Machine-learning estimates, not calculations

| Compound | Symmetry | System | Functional | Remark | Result |
|---|---|---|---|---|---|
| fluorite CaF2 | - | O on F's site next to Ta on Ca's site | surrogate HSE06 | shallow levels aren't counted | transition level above valence band (0/-1) 8.5 eV |
| GaN | P63mc | Ag migration by the interstitial mechanism, wurtzite, charge +1 | ML-estimated r2SCAN | - | migration barrier 0.72 eV |
| α-Al2O3 | R-3c | nearest-neighbour pair of substitutional Mn on the Al site and the Al vacancy | surrogate HSE06 | shallow levels aren't counted | E(-3/-4) − E_VBM 5.07 eV |
| cubic BN | - | Cl_N substitution next to magnesium replacing a boron atom | ML-HSE06 | - | binding energy with the Fermi level at the valence band's top 1.43 eV |
| wurtzite AlN | P63mc | interstitial Co next to interstitial N | ML-HSE06 | - | binding energy of the 0 complex 1.7 eV |
| polar orthorhombic HfO2 | - | B on Hf's site next to interstitial Cu | estimated HSE06 | - | association energy for B_Hf(-1) + Cu_i(+2) → B_Hf–Cu_i(+1) 2 eV |
| zinc-blende ZnSe | F-43m | zirconium at a zinc site beside sodium on the zinc site | estimated HSE06 | shallow levels aren't counted | location of ε(+1/0) above the valence band edge 2.2 eV |
| C | Fd-3m | complex formed by a substitutional vanadium dopant and an interstitial Cr atom | ML-HSE | - | binding energy for vanadium_C (q = -1) + Cr_i (q = +1) -> (vanadium_C–Cr_i) (q = 0) (energy released on pairing) 3.2 eV |
| Ge-I | - | Bi_Ge substitutional defect immediately neighbouring Ag occupying one Ge site | ML-estimated HSE06 | shallow levels aren't counted | 0/-1 ionization level above the VBM 0.29 eV |
| MgO | Fm-3m | Cu_Mg-In_Mg pair | ML-HSE06 | shallow levels aren't counted | 0/-1 level below the conduction band minimum 0.16 eV |
| hafnon (HfSiO4) | - | Be_Si-P_Si pair | ML-HSE06 | - | association energy for Be_Si(+1) + P_Si(+1) → Be_Si–P_Si(+2) -0.09 eV |
| 4H-SiC | - | Si monovacancy directly beside the Nb-on-Si substitution | surrogate HSE06 | - | energy released by the reaction Nb_Si(-1) + v_Si(-2) → Nb_Si–v_Si(-3) 1.37 eV |
| bixbyite Y2O3 | - | nearest-neighbour pair of a single Li atom replacing Y and the Al_Y substitutional defect | ML-HSE06 | shallow levels aren't counted | thermodynamic charge transition level (0/-2) from the valence band 1.66 eV |
| alpha-quartz SiO2 | P3221 | Li interstitial adjacent to an interstitial K atom | ML-estimated HSE06 | - | reaction energy gain for K_i(-1) + Li_i(+1) → K_i–Li_i(0) 2.09 eV |
| alpha-SnO | P4/nmm | Y in place of one Sn atom beside Mo in place of one Sn atom | ML-predicted HSE06 | - | complex binding energy for total charge +2 -0.12 eV |
| N2OSi2 | Cmc21, #36 | P at the Si position neighboring a vanadium interstitial | ML-HSE06 | shallow levels aren't counted | acceptor level (0/-) above E_v 4.87 eV |
| β-Ga2O3 | C2/m | C on the Ga site paired with a Si atom occupying a Ga site | estimated HSE06 | shallow levels aren't counted | +3/+2 level, VBM-referenced 0.17 eV |
| monoclinic ZrO2 | - | nearest-neighbor pair of substitutional germanium on the zirconium sublattice and arsenic substituting for zirconium | surrogate HSE06 | - | reaction energy gain for As_Zr(+1) + Ge_Zr(+1) → As_Zr–Ge_Zr(+2) 0.37 eV |
| 2H-MoS2 | P63/mmc | As_S-Ti_Mo pair | estimated HSE06 | - | binding energy (positive if they attract) (As_S(-1) + Ti_Mo(-1) → As_S–Ti_Mo(-2)) -0.27 eV |
| Si | - | H_Si with a neighbouring V_Si in the -1 charge state, diamond-cubic | estimated r2SCAN | - | diffusion barrier 1.86 eV |
| bixbyite In2O3 | Ia-3 | single Sn atom replacing In immediately neighbouring Hf on the In sublattice | ML-predicted HSE06 | - | association energy for Hf_In(+1) + Sn_In(+1) → Hf_In–Sn_In(+2) -0.34 eV |
| wurtzite ZnO | - | Cu at a site normally held by Zn paired with one Cu atom in place of a host Zn atom at nearest-neighbour distance | ML-estimated HSE06 | - | binding energy with the Fermi level at mid-gap 0.19 eV |
| ZB InP | - | Cd on In's site next to Ga on P's site | surrogate HSE06 | - | binding energy (positive if they attract) (between neutral defects) 1.29 eV |
| alpha-quartz GeO2 | P3121 | complex of one P atom in place of a host O atom and the Cl interstitial at nearest-neighbour separation | ML-estimated HSE06 | - | binding energy at E_F = the host's own trapped hole's level 0.02 eV |
| ZrSiO4 | I41/amd | -1 state of Br(i), zircon-type | ML-estimated r2SCAN | - | migration barrier 0.15 eV |
| GaAs | F-43m | +1 state of Mn substituting Ga and migrating via a Ga vacancy, zinc-blende | estimated r2SCAN | - | activation energy for migration 2.17 eV |
| zinc-blende CdTe | - | Ge at a site normally held by Cd next to one Zn atom in place of a host Cd atom | ML-HSE06 | - | binding energy with the Fermi level at the valence band's top 0.08 eV |
| HfZrO4 | Pc | vacant oxygen site next to a Mn_i interstitial, an ordered alloy | ML-HSE06 | shallow levels aren't counted | E(+5/+4) − E_VBM 1.91 eV |
| LaAlO3 | R-3c | migration of interstitial Zr, rhombohedral, charge +2 | ML-r2SCAN | - | migration barrier 1.84 eV |